# Neural-network predictions for real and hypothetical materials (not calculations)

monoclinic Mo2 O9 Sb1 Sm1 (C2/c, no. 15) by ML-DFT-r2SCAN → hole effective mass m$_h$* 13.5 m_e
cubic Al5 Na1 S8 (F-43m, no. 216) by ML-DFT-r2SCAN → predicted E$_g$ 2.44 eV
Hf$_2$Pd/ZnSe(110) contact by ML-r²SCAN with HSE06 band edges (remark: this method failed a lab check) → Schottky barrier height for electrons 0.53 eV
a-Ge$_{0.71}$Y$_{0.29}$O$_{1.855}$ by ML-r²SCAN+rVV10 (remark: a learned potential made the glass) → mass density 4.59 g/cm3
LaScOTe2 (Pca21), at 300 K by ML-DFT-r2SCAN → lattice contribution to thermal conductivity in the isotopically pure limit 2.99 W/m-K
InGaP$_2$ channel with a Si$_{0.8}$Nb$_{0.2}$O$_{2.1}$ dielectric by ML-r²SCAN with hybrid band edges (remark: a learned potential made the glass; this method failed a lab check) → ΔE$_c$ (Si$_{0.8}$Nb$_{0.2}$O$_{2.1}$ relative to InGaP$_2$) 2.15 eV
orthorhombic La2 S4 Zn1 (Pnma, no. 62), $\mathrm{Zn_{S}}$ by ML-r²SCAN with HSE06 band edges (remark: further charges may be stable) → acceptor ionization energy (0/-) 3.05 eV
a-Ge$_{0.29}$Al$_{0.29}$Si$_{0.25}$Ta$_{0.17}$O$_{1.94}$ by ML-r²SCAN+rVV10 (remark: a learned potential made the glass) → mass density 3.92 g/cm3
a-SiO$_2$/(Ac,Nb)O$_x$/a-HfO$_2$ (Ac:Nb = 75:25 in the interlayer) by ML-DFT-r2SCAN (remark: a learned potential made the glass; this method failed a lab check; the HfO2 is largely crystalline) → change in threshold voltage -0.502 V
tetragonal Cd2 O4 Si1 (110) (I-42d, no. 122) by ML-DFT-r2SCAN → E$_{surf}$ 0.96 J/m^2
hexagonal Be32 S6 Se25 Te1 (P-6m2, no. 187) by ML-DFT-PBEsol → predicted E$_g$ 2.19 eV
rhombohedral Nb1 Se1 (R3, no. 146) by ML-DFT-r2SCAN → predicted E$_g$ 0.00 eV
monoclinic Ga1 In1 Mg6 Rh6 Ti1 Zn1 (Pm, no. 6) by ML-DFT-r2SCAN → Drude plasma frequency 3.48 eV
hexagonal Cl2 H12 Sr7 (P-6, no. 174) by ML-DFT-r2SCAN → predicted E$_g$ 4.29 eV
trigonal S7 Zn6 (P-3m1, no. 164), temperature: 300 by ML-r²SCAN+rVV10 → Tr(κ$_L$)/3 of the isotopically pure material at 300 K (BTE, r2SCAN functional) 4.4 W/m-K
amorphous Y37Al36Sc27 oxide by ML-DFT-r2SCAN (remark: a learned potential made the glass) → formation energy -3.47 eV atom⁻¹
monoclinic Mn3 S4 Se2 (P2$_1$/c, no. 14), $\mathrm{Hf_{Mn}}$, in the growth limit that most favours this defect by ML-r²SCAN+rVV10 with HSE06 band edges (remark: further charges may be stable) → formation energy for E$_F$ in the middle of the band gap 0.81 eV
a-Si$_{0.96}$Na$_{0.04}$O$_x$N$_y$ (N/(N+O) = 0.76) by ML-r²SCAN+rVV10 (remark: a learned potential made the glass) → mass density 2.91 g/cm3
ZrO$_2$(001) (P4$_2$/nmc) on a GaP(111)A (F-43m) substrate, lattice match 3 by ML-r²SCAN+rVV10 with HSE06 band edges → ΔE$_v$ (ZrO$_2$ relative to GaP) -3.82 eV
amorphous Hf53La43Si4 by ML-DFT-r2SCAN (remark: a learned potential made the glass) → formation energy 0.09 eV atom⁻¹
cubic Mg1 Te2 (Pa-3, no. 205), $\mathrm{O_{Te}}$ by ML-DFT-HSE06 (remark: further charges may be stable) → acceptor ionization energy (0/-) 0.54 eV
orthorhombic In1 S2 Te1 (Cmcm, no. 63) by ML-r²SCAN+rVV10 → formation energy -0.37 eV atom⁻¹
orthorhombic Os4 Pr1 Si2 (Cmmm, no. 65) by ML-DFT-r2SCAN → modulus of elasticity in shear 111 GPa
tetragonal Br4 K1 Tl1 (I-4, no. 82) by ML-r²SCAN+rVV10 → compression modulus 11.2 GPa